Neural-network predictions for possibly hypothetical materials (not simulated directly)

Q: What does ML-r2SCAN+rVV10 give for orthorhombic BaLa2Te4 (110) in #63?
A: The ionization energy is 5.19 eV.